Machine-learning estimates, not calculations

1. bulk 2H-WS2, F_S-Ge_W complex: ML-estimated HSE06 (remark: shallow levels aren't counted) ε(0/-1) − E_V 0.08 eV
2. 2H-WSe2, B_W-S_Se pair: ML-estimated HSE06 (remark: shallow levels aren't counted) thermodynamic charge transition level (-1/-2) from the valence band 0.69 eV
3. α-Al2O3, Ge on the Al sublattice adjacent to B substituting for Al: surrogate HSE06 (remark: shallow levels aren't counted) -3/-5 charge-state transition energy above the VBM 8.03 eV
4. 4H-SiC (space group P63mc), nearest-neighbour configuration of substitutional Cl on the Si site and the B_C substitutional defect: surrogate HSE06 (remark: shallow levels aren't counted) +1/0 ionization level above the VBM 1.88 eV
5. monoclinic HfO2, Li_Hf-C_i pair: surrogate HSE06 (remark: shallow levels aren't counted) thermodynamic +3/+1 level above the valence band 0.79 eV
6. wurtzite GaN, complex of silicon on the gallium site and an extra, interstitial carbon atom: surrogate HSE06 (remark: shallow levels aren't counted) transition level above valence band (+2/+1) 1.18 eV
7. monoclinic ZrO2, vacancy of O next to interstitial Co: estimated HSE06 (remark: shallow levels aren't counted) transition level above valence band (+4/+3) 2.05 eV
8. argutite (GeO2), substitutional silver on the germanium sublattice next to calcium in place of one germanium atom: ML-HSE06 (remark: shallow levels aren't counted) transition level above valence band (-1/-2) 1.52 eV